Crystal	Space group	Case	Functional	Remark	Result
CrV2Se2S4	Pc	-	ML-r²SCAN+rVV10	-	E_f -0.89 eV/atom
amorphous 62GeO2–38WO3 (mol%)	-	-	ML-r²SCAN+rVV10	a learned potential made the glass	material density 4.45 g/cm3
Br4CdCu2	I-42m	-	ML-r²SCAN+rVV10	-	E_f -0.59 eV/atom
Cu2KO2	I4_1/amd	Er on the K site (ErK)	ML-r²SCAN with HSE06 band edges	further charges may be stable; 4f levels left out	transition level ε(0/+) measured from the VBM 2.03 eV
a-Si0.79Sr0.21O1.172N0.412	-	-	ML-r²SCAN+rVV10	a learned potential made the glass	energy of formation from the elements -2.52 eV/atom
In28Ga3LaO48	Pmmm	(031) surface	ML-r2SCAN	-	surface energy σ 1.06 J/m²
Fe5Si3 deposited on Si(110)	-	-	ML-r2SCAN	-	γ_int 1.78 J/m²
amorphous 67.3Al2O3–14.5P2O5–18.2SnO2 (mol%)	-	-	ML-r²SCAN+rVV10	a learned potential made the glass	tensile modulus 133 GPa
CaN6Ti3	R3	-	ML-HSE06	-	estimated E_g 1.45 eV
LiZn(110) [Fd-3m] on HfO2(100) [Pca2_1]	-	-	ML-r²SCAN+rVV10 with HSE06 band edges	this method failed a lab check	n-SBH 1.39 eV
InB	Cmcm	-	ML-r2SCAN	-	bulk resistivity at room temperature 8.8 micro-ohm cm
amorphous Si42Mo32Al26 oxide	-	-	ML-r²SCAN+rVV10	a learned potential made the glass	material density 3.25 g/cm3